a (10$\bar{1}$0)-oriented RuSc$_{3}$ surface (P6$_{3}$/mmc) was studied in ML-r2SCAN meta-GGA, where its γ$_{surf}$ equals 1.19 J m-2.

a (101)-oriented AgNiZn$_{6}$ surface (P4/mmm) was studied in ML-r2SCAN meta-GGA, where its γ$_{surf}$ equals 1.18 J m-2.

a (210)-oriented Ge$_{2}$LaPd$_{4}$Si$_{2}$Te surface (P4/mmm) was studied in ML-r2SCAN meta-GGA, where its γ$_{surf}$ equals 0.81 J m-2.

a (110)-oriented BiNSc$_{2}$ surface (P4/nmm) was studied in ML-r2SCAN meta-GGA, where its γ$_{surf}$ equals 0.73 J m-2.